Surrogate-model predictions

P4/mmm FePt (001)/R-3c Zr₃O (10-11) stack by ML-estimated r2SCAN+rVV10 => work of separation W_sep 4.31 J/m²
P-42m AgIn₅Se₈ (001)/C2/m Al₂O₃ (100) stack by ML-estimated r2SCAN+rVV10 => work of separation W_sep 0.32 J/m²
Cmcm YSi (111)/P4₂/mnm NiF₂ (110) stack by ML-estimated r2SCAN+rVV10 (remark: this method failed a lab check: work of separation) => work of separation W_sep 1.02 J/m²
I4₁md NbP (001)/Pm-3m Fe₄N (100) stack by ML-estimated r2SCAN+rVV10 => work of separation W_sep 4.47 J/m²
I4₁/amd WB (001)/P6/mmm MgB₂ (10-11) stack by ML-estimated r2SCAN+rVV10 => work of separation W_sep 3.57 J/m²
I4/mcm Cr₅B₃ (112)/I4/mmm Rb₂HgO₂ (101) stack by ML-estimated r2SCAN+rVV10 (remark: this method failed a lab check: work of separation) => work of separation W_sep 1.3 J/m²
Pm-3m Ni₃Ge (111)/P6₃mc CdSe (0001)A stack by ML-estimated r2SCAN+rVV10 (remark: this method failed a lab check: work of separation) => work of separation W_sep 1.3 J/m²
P6/mmm LaGa₂ (10-11)/P-6m2 MoP (10-10) stack by ML-estimated r2SCAN+rVV10 => work of separation W_sep 2.21 J/m²
Pm-3m LaCd(100) on Pm-3m Fe4N(111) by ML-estimated r2SCAN+rVV10 => work of separation W_sep 3 J/m²
P6/mmm AlB2(0001) on P6/mmm LaGa2(0001) by ML-estimated r2SCAN+rVV10 => work of separation W_sep 3.22 J/m²
Mo(110) on HfO2(001) (baddeleyite structure) by ML-estimated r2SCAN+rVV10 (remark: this method failed a lab check: a work of adhesion's change between two substrates) => work of separation W_sep 2.14 J/m²
P6₃/mmc AlTi₄N₃ (0001)/Cmcm HfTe₅ (010) stack by ML-estimated r2SCAN+rVV10 => work of separation W_sep 2.13 J/m²
R-3c LaAlO₃ (01-12)/Pm-3m SrTiO₃ (100) stack by ML-estimated r2SCAN+rVV10 => work of separation W_sep 2.12 J/m²
Pbam Ru₅Si₃ (110)/F-43m ScPtSb (110) stack by ML-estimated r2SCAN+rVV10 (remark: this method failed a lab check: work of separation) => work of separation W_sep 2.78 J/m²
P6/mmm LaCu₂ (10-10)/F-43m InP (110) stack by ML-estimated r2SCAN+rVV10 (remark: this method failed a lab check: work of separation) => work of separation W_sep 2.09 J/m²
R-3m RbTbSe₂ (10-14)/Pmc2₁ ScAlN₂ (010) [wurtzite (10-10)] stack by ML-estimated r2SCAN+rVV10 => work of separation W_sep 0.88 J/m²
Fd-3m ZrMo₂ (100)/Pnnm CuSe₂ (101) stack by ML-estimated r2SCAN+rVV10 => work of separation W_sep 4.32 J/m²
C2/m BaBiO₃ (001)/P2₁/m V₂O₅ (001) stack by ML-estimated r2SCAN+rVV10 => work of separation W_sep 0.68 J/m²
Pm-3m CuAu₃ (110)/Pnma TiB (210) stack by ML-estimated r2SCAN+rVV10 => work of separation W_sep 3.42 J/m²
Fd-3m LaPt2(111) on Pnma YFeO3(110) by ML-estimated r2SCAN+rVV10 (remark: this method failed a lab check: work of separation) => work of separation W_sep 2.73 J/m²
P6/mmm CoSn (20-21)/P-3m1 SrMg₂Sb₂ (0001) stack by ML-estimated r2SCAN+rVV10 (remark: this method failed a lab check: work of separation) => work of separation W_sep 1.13 J/m²
P-3m1 BaMg₂As₂ (0001)/I4₁/amd TiO₂ (112) stack by ML-estimated r2SCAN+rVV10 => work of separation W_sep 0.78 J/m²
Fd-3m NdMg₂ (100)/P4/nmm SrHBr (001) stack by ML-estimated r2SCAN+rVV10 (remark: this method failed a lab check: work of separation) => work of separation W_sep 0.43 J/m²
AgMg (110)/LiNbO₃ (11−20) (lithium niobate type) by ML-estimated r2SCAN+rVV10 (remark: this method failed a lab check: a work of adhesion's change between two substrates) => work of separation W_sep 1.2 J/m²